formula, symmetry, system, method, result
Ba3Au4Ga4, P1, -, ML-r²SCAN, transverse sound velocity 1.43 km/s
PdPt3Ag2, P-3m1, -, ML-r²SCAN, 650 nm reflectance 69.8 %
RbZnAs, P-6m2, calculated at 300 K, ML-r2SCAN+rVV10, median velocity of the phonons responsible for heat conduction 2.11 km/s
Y3SiB, Pmmm, -, ML-r²SCAN, dielectric loss factor ε″ at 633 nm wavelength 14.8
Er6Zn2Cu6Si, P4/mbm, -, ML-r²SCAN, C13 73 GPa
Hf3Mn2Ga, P4/mmm, -, ML-r²SCAN, λ at the reflectance dip 561 nm
Ti3Al3N, Fd-3m, -, ML-r²SCAN, solar absorptance at zero transmittance 45.8 %
LiGaO(PO4), Pnma, -, ML-r2SCAN+U, average phonon frequency ⟨ω⟩ 469 cm-1